crystal & symmetry & system & theory & formation energy [eV] \\
\hline
rhombohedral Zr$_{3}$Ga$_{3}$Po$_{2}$Pt & R3, #146 & neutral Pt monovacancy, Pt-rich growth conditions & ML-r²SCAN & 2.62 \\
trigonal Y$_{2}$Bi$_{2}$As$_{2}$Se$_{3}$ & P$\bar{3}$m1, #164 & neutral Y monovacancy, Y-rich growth conditions & ML-r²SCAN & 6.74 \\
Y3AsS6 & Cmc21 & neutral S vacancy, S-rich & ML-r²SCAN & 1.75 \\
monoclinic U$_{2}$Ir & C2/m, #12 & neutral U monovacancy, U-rich growth conditions & ML-r²SCAN & 2.00 \\
orthorhombic Cs$_{4}$Li$_{2}$TiCd$_{3}$Te$_{8}$ & C222, #21 & neutral Te monovacancy, Te-rich growth conditions & ML-r2SCAN+rVV10 & 2.60 \\
orthorhombic Mg$_{5}$Rh$_{2}$S$_{2}$ & Cmce, #64 & neutral Mg monovacancy, Mg-rich growth conditions & ML-r2SCAN+rVV10 & 1.62 \\
tetragonal Th$_{2}$N$_{2}$Te & I4/mmm, #139 & neutral Te monovacancy, Te-rich growth conditions & ML-r²SCAN & 4.13 \\
tetragonal AgHg$_{2}$AlS$_{4}$ & I$\bar{4}$2m, #121 & neutral S monovacancy, S-rich growth conditions & ML-r2SCAN+rVV10 & 1.93 \\
hexagonal Ba$_{4}$Mg$_{2}$Ga$_{3}$N$_{7}$ & P6$_{3}$/m, #176 & neutral N monovacancy, N-rich growth conditions & ML-r²SCAN & 1.67 \\
trigonal TiB$_{4}$C$_{4}$ & P$\bar{3}$m1, #164 & neutral B monovacancy, B-rich growth conditions & ML-r²SCAN & 3.36 \\
CaHfN2 & I41/amd & neutral N vacancy, N-rich & ML-r²SCAN & 3.07 \\
triclinic Ag$_{5}$Al$_{4}$ & P$\bar{1}$, #2 & neutral Ag monovacancy, Ag-rich growth conditions & ML-r²SCAN & 0.44 \\
orthorhombic LiMg$_{2}$TcN$_{4}$ & Pmn2$_{1}$, #31 & neutral N monovacancy, N-rich growth conditions & ML-r²SCAN & 2.59 \\
cubic CrCo$_{3}$ & Fm$\bar{3}$m, #225 & neutral Co monovacancy, Co-rich growth conditions & ML-r²SCAN & 1.73 \\
rhombohedral Ge$_{3}$Bi$_{2}$Sb$_{6}$ & R$\bar{3}$m, #166 & neutral Bi monovacancy, Bi-rich growth conditions & ML-r2SCAN+rVV10 & 0.99 \\
rhombohedral MgNb$_{4}$N$_{4}$ & R$\bar{3}$m, #166 & neutral N monovacancy, N-rich growth conditions & ML-r²SCAN & 2.76 \\
triclinic Cu$_{2}$SbAlSe$_{4}$ & P$\bar{1}$, #2 & neutral Se monovacancy, Se-rich growth conditions & ML-r²SCAN & 2.19 \\
tetragonal Ti$_{11}$Ta$_{5}$N$_{15}$ & I4mm, #107 & neutral N monovacancy, N-rich growth conditions & ML-r²SCAN & 0.98 \\
orthorhombic Nd$_{4}$Ge$_{4}$O$_{11}$ & Cmmm, #65 & neutral O monovacancy, O-rich growth conditions & ML-r2SCAN+U & 4.01 \\
Bi2HgO6 & P42/mnm & neutral O vacancy, O-rich & ML-r²SCAN & 0.87 \\
tetragonal Y$_{2}$Cu$_{2}$AgZn$_{5}$ & P4/mbm, #127 & neutral Y monovacancy, Y-rich growth conditions & ML-r²SCAN & 2.71 \\
K6Ag3Ta2SbTe12 & C2/c & neutral Ag vacancy, Ag-rich & ML-r2SCAN+rVV10 & 1.02 \\
orthorhombic Mg$_{5}$Po$_{4}$S & Imm2, #44 & neutral S monovacancy, S-rich growth conditions & ML-r2SCAN+rVV10 & 4.22 \\
triclinic Ba$_{3}$Ge$_{2}$B$_{6}$O$_{16}$ & P$\bar{1}$, #2 & neutral Ge monovacancy, Ge-rich growth conditions & ML-r²SCAN & 9.02 \\
monoclinic RbCr$_{5}$Te$_{8}$ & C2/m, #12 & neutral Rb monovacancy, Rb-rich growth conditions & ML-r²SCAN & 2.11 \\
orthorhombic MgPd$_{3}$Sn & Cmcm, #63 & neutral Pd monovacancy, Pd-rich growth conditions & ML-r²SCAN & 0.98 \\
cubic ordered Cd$_{0.25}$Hg$_{0.75}$S & P$\bar{4}$3m, #215 & neutral S monovacancy, S-rich growth conditions & ML-r²SCAN & 1.51 \\
cubic Sr$_{2}$DySbO$_{6}$ & Fm$\bar{3}$m, #225 & neutral O monovacancy, O-rich growth conditions & ML-r²SCAN & 4.67 \\
monoclinic Ca$_{3}$V$_{2}$Bi$_{4}$ & C2/m, #12 & neutral vanadium monovacancy, V-rich growth conditions & ML-r2SCAN+rVV10 & 0.53 \\
tetragonal Y$_{9}$Hf$_{2}$N$_{13}$ & P4/mmm, #123 & neutral N monovacancy, N-rich growth conditions & ML-r²SCAN & -0.55 \\
triclinic K$_{2}$Dy$_{2}$Lu$_{2}$Cu$_{6}$Se$_{5}$S$_{5}$ & P1, #1 & neutral Cu monovacancy, Cu-rich growth conditions & ML-r²SCAN & 0.07 \\
tetragonal Fe$_{2}$IrBe & P4/nmm, #129 & neutral Ir monovacancy, Ir-rich growth conditions & ML-r²SCAN & 2.16 \\